Properties predicted by machine learning (not first-principles results)

Calculations on a film of Tl(0001) on Nb2O5(110) with ML-r²SCAN+rVV10 with HSE06 band edges yield an n-type Schottky barrier of 0.93 eV.
With ML-r²SCAN+rVV10, we obtain for SnSi3Se4 in Pmn21 a formation enthalpy of -0.23 eV per atom.
Calculations on a film of Rh(001) on Sr-terminated SrHfO3(101) with ML-r²SCAN+rVV10 with HSE06 band edges yield an n-type Schottky barrier of 2.73 eV.
With ML-DFT (r2SCAN), we obtain for V3Sb(PO4)6 in #1 an effective mass of electrons of 13.6 m0.
With ML-DFT (PBEsol), we obtain for the (111) surface of La2Ti2Bi2SbSe5 in #8 a vacuum work function of 3.99 eV.
Calculations on Ga2Si8Sn3Ge3Se6 in #11 with ML-r²SCAN+rVV10 yield an estimated band gap of 0.51 eV.
Calculations on Mg4ZnO5 in I4/m with ML-HSE06 with spin-orbit coupling where it matters, over all directions yield an effective mass of electrons of 0.35 m0.
Calculations on Mg5Ga2 on GaN(0001) with ML-DFT (r2SCAN) yield an interface energy of 0.77 J/m^2.
Calculations on the (01-1) surface of C7H7NO5U in #2 with an ML model of the study of adsorption in HSE06 (starting from r²SCAN's structures) yield an energy of oxygen adsorption with the Heyd–Scuseria–Ernzerhof (HSE06) functional of 3.14 eV.
With ML-hybrid DFT (HSE06), we obtain for O on P's site in Be2GeSiP4 in I-4 (remark: further charges may be stable) an ε(0/1+) − Ev of 0.67 eV.
With ML-r²SCAN+rVV10 with HSE06 band edges, we obtain for a film of Zn(0001) on LaOCl(001) an n-type Schottky barrier of 1.71 eV.
With ML-r²SCAN+rVV10, we obtain for MgSc2Ge2Se7 in Pmma (at 300 K) a monoisotopic lattice thermal conductivity of 2.81 W/(m K).
Calculations on Nb3C3Sb in #11 with ML-DFT (r2SCAN) yield an estimated band gap of 0.00 eV.
Calculations on the (102) surface of Zr5Nb11Ir14N33 in #123 with ML-DFT (r2SCAN) yield a vacuum work function of 4.47 eV.
Calculations on Cu16InAl15Se16S16 in #5 with ML-DFT (r2SCAN) yield an optical dielectric constant calculated with r2SCAN of 6.62.
With ML-DFT (r2SCAN), we obtain for Gd3ScCrW3 in Pnma a free-carrier plasma frequency of 2.26 eV.
Calculations on Ni with B in solid solution (800 K) with ML-DFT (r2SCAN) yield a grain boundary segregation free energy of -1.59 eV.
With ML-DFT (PBEsol), we obtain for Y2In3 in #63 a formation enthalpy of -0.55 eV per atom.
With ML-DFT (r2SCAN), we obtain for the (001) surface of Pt2SbAs2P in P21 a r²SCAN adsorption energy of O of 0.87 eV.
With ML-r²SCAN+rVV10, we obtain for Rb2Ag4Sb2As2OsSe9 in #2 a mh of 1.84 m0.
Calculations on KGa5S8 in #8 with ML-r²SCAN+rVV10, without spin-orbit coupling, averaged at 300 K, over all directions yield a direction-averaged hole mass of 1.60 m0.
With ML-r²SCAN+rVV10, we obtain for In2KNp2S7 in #139 an estimated band gap of 0.00 eV.
With ML-r²SCAN with HSE06's shift, we obtain for amorphous Si48Zr35Te17 oxide (remark: a learned potential made the glass; this method failed a lab check) an estimated Tauc bandgap Eg of 4.69 eV.
Calculations on Hg0.6875Mg0.3125Se0.625Te0.375/Hg0.5Zn0.5Te on GaSb(001) with ML-HSE06+SOC (remark: this method failed a lab check) yield a conduction band offset Ec(Hg0.5Zn0.5Te) − Ec(Hg0.6875Mg0.3125Se0.625Te0.375) of 0.64 eV.